Surrogate-model predictions

Within surrogate HSE, Mg on Be's site next to Mg on Be's site in wurtzite BeO in P63mc is found to have a binding energy of the complex (n-type limit, EF = Ec, positive means attraction) of -0.51 eV. Within surrogate HSE, Lu on Al's site next to a vacancy of Al in α-Al2O3 in R-3c is found to have a binding energy of the complex ((Lu_Al–V_Al)^0 from Lu_Al^0 + V_Al^0, positive means attraction) of 0.84 eV. A pair made of a substitutional barium impurity at the zinc site and a substitutional beryllium impurity at the zinc site in wurtzite zinc monoxide was studied in ML-predicted HSE, where its binding energy of the complex ((Ba_Zn–Be_Zn)^+ from Ba_Zn^0 + Be_Zn^+, positive means attraction) equals 0.68 eV. Within estimated HSE, a pair made of a substitutional calcium impurity at the lanthanum site and a copper interstitial defect in rhombohedral lanthanum aluminum oxide (remark: shallow levels aren't counted) is found to have a (+/2+) defect level above the top of the valence band of 0.73 eV. A pair made of a substitutional nitrogen impurity and a substitutional palladium impurity in diamond cubic elemental silicon was studied in surrogate HSE (remark: shallow levels aren't counted), where its (−/0) defect level below the bottom of the conduction band equals 0.52 eV. A pair made of a substitutional cadmium impurity at the magnesium site and a fluorine interstitial defect in periclase (magnesium monoxide) was studied in estimated HSE, where its binding energy of the complex ((Cd_Mg–F_i)^0 from Cd_Mg^0 + F_i^0, positive means attraction) equals 0.47 eV. Interstitial copper (Cu_i) diffusion in zirconium(IV) silicate in No. 141 (zircon-type, neutral charge state) was studied in surrogate r²SCAN, where its migration barrier equals 0.13 eV. Mg on Si's site next to interstitial K in 4H-SiC in P63mc was studied in ML-estimated HSE, where its binding energy of the complex ((Mg_Si–K_i)^0 from Mg_Si^- + K_i^+, positive means attraction) equals 1 eV. Within ML-estimated HSE, Mg on Ga's site next to interstitial C in β-Ga2O3 in C2/m (remark: shallow levels aren't counted) is found to have a (0/+) defect level above the top of the valence band of 2.86 eV. Within surrogate HSE, Ba on Si's site next to interstitial Li in α-quartz SiO2 in P3221 is found to have a binding energy of the complex ((Ba_Si–Li_i)^- from Ba_Si^2- + Li_i^+, positive means attraction) of 2.91 eV. Within surrogate r²SCAN, interstitial vanadium diffusion in indium gallium zinc oxide in No. 10 (ordered crystalline, 5+ charge state) is found to have a migration barrier of 1.62 eV. Interstitial iodine (I_i) diffusion in gallium(III) antimonide in No. 216 (zinc-blende, 1+ charge state) was studied in ML-predicted r²SCAN, where its migration barrier equals 1.15 eV. Within ML-predicted HSE, a pair made of a substitutional carbon impurity at the hafnium site and a substitutional tungsten impurity at the hafnium site in monoclinic hafnium dioxide is found to have a binding energy of the complex (Fermi level at the host's own trapped hole's level, positive means attraction) of 0 eV. Within ML-estimated r²SCAN, the tellurium–vacancy pair moving on the oxygen sublattice in germanium oxide in No. 152 (α-quartz, 2+ charge state) is found to have a migration barrier of 3.12 eV. Within ML-estimated HSE, a pair made of a substitutional selenium impurity and a substitutional silicon impurity in cubic diamond (carbon) (remark: shallow levels aren't counted) is found to have a (+/2+) defect level above the top of the valence band of 2.54 eV. The germanium–vacancy pair moving on the zinc sublattice in zinc(II) sulfide in No. 216 (zinc-blende, neutral charge state) was studied in surrogate r²SCAN, where its migration barrier equals 1.84 eV. Interstitial germanium (Ge_i) diffusion in tungsten(IV) selenide in No. 194 (bulk 2H, 2+ charge state) was studied in ML-estimated HSE, where its migration barrier equals 1.42 eV. A pair made of a substitutional iron impurity at the gallium site and a substitutional antimony impurity at the gallium site in wurtzite gallium mononitride was studied in estimated HSE (remark: shallow levels aren't counted), where its (+/2+) defect level above the top of the valence band equals 1.77 eV. Within surrogate HSE, a pair made of a substitutional iron impurity at the titanium site and a substitutional sulfur impurity at the oxygen site in tetragonal strontium titanium oxide is found to have a binding energy of the complex ((Fe_Ti–S_O)^7+ from Fe_Ti^+ + S_O^6+, positive means attraction) of 0.18 eV. The chlorine–vacancy pair moving on the oxygen sublattice in yttrium(III) oxide in No. 206 (bixbyite, 3+ charge state) was studied in estimated r²SCAN, where its migration barrier equals 1.71 eV. A pair made of a substitutional carbon impurity at the oxygen site and a substitutional germanium impurity at the titanium site in rutile titanium(IV) oxide in No. 136 was studied in surrogate HSE, where its binding energy of the complex (EF = Ev + Eg/2, positive means attraction) equals 0.41 eV. Within ML-HSE, a pair made of a substitutional chlorine impurity at the nitrogen site and a substitutional indium impurity at the aluminum site in wurtzite aluminium nitride is found to have a binding energy of the complex ((Cl_N–In_Al)^2+ from Cl_N^2+ + In_Al^0, positive means attraction) of 0.02 eV. A pair made of a substitutional potassium impurity at the gallium site and a sodium interstitial defect in zinc-blende gallium monophosphide in No. 216 was studied in surrogate HSE, where its binding energy of the complex (neutral defects, positive means attraction) equals 2.35 eV. Within ML-estimated r²SCAN, the chlorine–vacancy pair moving on the nitrogen sublattice in titanium(III) nitride in No. 225 (rock-salt) is found to have a migration barrier of 3.59 eV. Within ML-estimated HSE, a pair made of a substitutional lanthanum impurity at the boron site and a hydrogen interstitial defect in cubic boron monoarsenide in No. 216 is found to have a binding energy of the complex ((La_B–H_i)^+ from La_B^0 + H_i^+, positive means attraction) of 0.77 eV. C on Zr's site next to Se on O's site in HfZrO4 in Pc (an ordered alloy) was studied in estimated HSE, where its binding energy of the complex (n-type limit, EF = Ec, positive means attraction) equals 1.98 eV. Within estimated HSE, a pair made of a substitutional gallium impurity at the phosphorus site and a substitutional nitrogen impurity at the phosphorus site in zinc-blende indium monophosphide in No. 216 (remark: shallow levels aren't counted) is found to have a (+/2+) defect level above the top of the valence band of 0.09 eV. Interstitial antimony (Sb_i) diffusion in calcium difluoride in No. 225 (fluorite-type, 5+ charge state) was studied in surrogate HSE, where its migration barrier equals 2.94 eV. Within ML-predicted HSE, Ge on Zr's site next to Sn on Zr's site in monoclinic ZrO2 in P21/c is found to have a binding energy of the complex ((Ge_Zr–Sn_Zr)^2- from Ge_Zr^2- + Sn_Zr^0, positive means attraction) of 0.17 eV. Within ML-r²SCAN, interstitial germanium (Ge_i) diffusion in boron nitride in No. 216 (zinc-blende, 2+ charge state) is found to have a migration barrier of 2.34 eV. Within ML-predicted HSE, a pair made of a substitutional manganese impurity at the silicon site and an oxygen interstitial defect in β-trisilicon tetranitride in No. 176 is found to have a binding energy of the complex ((Mn_Si–O_i)^- from Mn_Si^- + O_i^0, positive means attraction) of 1.31 eV. A pair made of a substitutional boron impurity at the gallium site and a nickel interstitial defect in zinc-blende gallium monoarsenide was studied in estimated HSE, where its binding energy of the complex ((B_Ga–Ni_i)^+ from B_Ga^0 + Ni_i^+, positive means attraction) equals 0.12 eV.